Estimated by a model fitted to DFT

{"formula": "4H-SiC", "sg": "P63mc", "case": "first-neighbour pair formed by one Mg atom in place of a host Si atom and one B atom in place of a host C atom", "xc": "estimated HSE06", "binding energy (attraction positive) for B_C(-1) + Mg_Si(0) → B_C–Mg_Si(-1) [eV]": 1.14}
{"formula": "monoclinic HfO2", "case": "Fe on Hf's site next to Hf on O's site", "xc": "ML-HSE06", "binding energy (positive if they attract) (Fe_Hf(-1) + Hf_O(+6) → Fe_Hf–Hf_O(+5)) [eV]": 2.64}